Estimates for ideal, clean interfaces

According to ML-predicted r2SCAN+rVV10, Cd(0001) on Ti-ended Ti5Si3(0001) (Mn5Si3 structure) (remark: this method has passed no lab check, and failed one on pairs that react) has a work of separation of 2.41 J/m².

According to ML-predicted r2SCAN+rVV10, P4/mbm Hf₃Ge₂(100) deposited on Fm-3m Au(110) has a work of separation of 3.69 J/m².

According to ML-predicted r2SCAN+rVV10, C2/m TaSb₂(20-1) deposited on P4/mmm NbRu(101) has a work of separation of 3.19 J/m².

At the ML-predicted r2SCAN+rVV10 level, I-42m V3S(101) on Pm-3m NdZn(111) shows a work of separation of 2.82 J/m².

According to ML-predicted r2SCAN+rVV10, C2/m CuAl(11-2) on R-3m KDyS2(10-14) (remark: this method failed a lab check: work of separation) has a work of separation of 1 J/m².

At the ML-predicted r2SCAN+rVV10 level, P6₃mc MoN(10-11) deposited on Cmce LaOS(110) (remark: this method failed a lab check: work of separation) shows a work of separation of 2.04 J/m².

At the ML-predicted r2SCAN+rVV10 level, P6₃/mcm Zr₅Si₃(10-11) deposited on P-3m1 SnS₂(0001) (remark: this method failed a lab check: work of separation) shows a work of separation of 3.16 J/m².

According to ML-predicted r2SCAN+rVV10, Fm-3m CoSi₂(110) deposited on Fm-3m ScB₁₂(100) has a work of separation of 3.18 J/m².

According to ML-predicted r2SCAN+rVV10, Pbcn Mo₂C(010) deposited on P4/mbm RbAlF₄(100) (remark: this method failed a lab check: work of separation) has a work of separation of 0.87 J/m².

According to ML-predicted r2SCAN+rVV10, I4/mmm ZrAl₃(101) deposited on Pm-3m TiTc(100) has a work of separation of 4.65 J/m².

At the ML-predicted r2SCAN+rVV10 level, Fm-3m Al(111) deposited on Fm-3m InTe(100) shows a work of separation of 0.81 J/m².

At the ML-predicted r2SCAN+rVV10 level, Fd-3m LaNi₂(111) deposited on Pnma Fe₃C(010) shows a work of separation of 2.9 J/m².

According to ML-predicted r2SCAN+rVV10, Cmcm TlI(010) deposited on C2/c BiO₂(11-1) has a work of separation of 0.46 J/m².

According to ML-predicted r2SCAN+rVV10, Pnma GeS(100) deposited on F-43m ZrCoBi(110) has a work of separation of 1.27 J/m².

According to ML-predicted r2SCAN+rVV10, Pnma PtSi(101) deposited on Im-3m Ta(110) has a work of separation of 4.27 J/m².

At the ML-predicted r2SCAN+rVV10 level, C2/m Ni₃Sn₄(001) deposited on R-3m PdCoO₂(01-12) shows a work of separation of 1.83 J/m².

At the ML-predicted r2SCAN+rVV10 level, P63/mmc Nb2AlC(10-10) on Fm-3m Th(111) shows a work of separation of 2.45 J/m².

At the ML-predicted r2SCAN+rVV10 level, P4/mcc NbTe₄(100) deposited on Fm-3m LaSe(100) shows a work of separation of 1.23 J/m².

At the ML-predicted r2SCAN+rVV10 level, P6₃mc AlN(10-10) deposited on Fd-3m ZnRh₂O₄(111) shows a work of separation of 2.98 J/m².

At the ML-predicted r2SCAN+rVV10 level, P6₃/mmc Ti₃Al(10-10) deposited on P6₃/mmc V₂AlC(0001) shows a work of separation of 4.61 J/m².

According to ML-predicted r2SCAN+rVV10, I-43d Cu₁₅Si₄(100) deposited on I4/mmm In(110) has a work of separation of 1.91 J/m².

At the ML-predicted r2SCAN+rVV10 level, Pbcn MgTe₂O₅(001) deposited on Fd-3m Ca₂Nb₂O₇(110) shows a work of separation of 0.52 J/m².

According to ML-predicted r2SCAN+rVV10, Pm-3m SrTl(100) deposited on I4/m Ba₂CaWO₆(001) (remark: this method failed a lab check: work of separation) has a work of separation of 1.99 J/m².

At the ML-predicted r2SCAN+rVV10 level, Pnnm Zr₂Se(110) deposited on P6₃/mmc AuSn(10-11) shows a work of separation of 2.68 J/m².